Calculated results with some random noise added

approximate hybrid DFT (HSE06) predicts that Be on Si's site next to Ti on Si's site in 4H-SiC [P63mc] has an E_b for E_F at the VBM (positive if bound) of 0.31 eV.
approximate hybrid DFT (HSE06) predicts that a vacancy of Ge next to a vacancy of O in α-quartz GeO2 [P3121] (remark: the host may rearrange around v_Ge–v_O(0); v_Ge–v_O(0) may not be converged; v_Ge–v_O can rearrange into a lower defect; v_Ge can rearrange into a lower defect) has an E_b for neutral pair from neutral constituents (positive if bound) of 4.18 eV.
approximate hybrid DFT (HSE06) predicts that a Mg–F defect pair (Mg_Hf–F_O) in ferroelectric orthorhombic hafnium oxide has an E_b for E_F at the CBM (positive if bound) of 0.47 eV.
approximate hybrid DFT (HSE06) gives a vacancy–Ca defect pair (V_Ga–Ca_Ga) in wurtzite gallium nitride (remark: the host may rearrange around Ca_Ga–v_Ga(-1); Ca_Ga–v_Ga can rearrange into a lower defect) an E_b for Ca_Ga⁻ + V_Ga⁰ ⇌ (Ca_Ga–V_Ga)⁻ (positive if bound) of 0.52 eV.
approximate hybrid DFT (HSE06) predicts that a S–B defect pair (S_As–B_Ga) in ZB gallium arsenide has an E_b for B_Ga⁰ + S_As⁺ + e⁻ ⇌ (B_Ga–S_As)⁰ (positive if bound) of -0.67 eV.
approximate hybrid DFT (HSE06) predicts that Ga on Al's site next to N on O's site in alpha-Al2O3 [R-3c] (remark: Ga_Al–N_O(+4) may not be converged; N_O(+4) may not be converged) has an E_b for Ga_Al⁰ + N_O⁴⁺ ⇌ (Ga_Al–N_O)⁴⁺ (positive if bound) of 0.3 eV.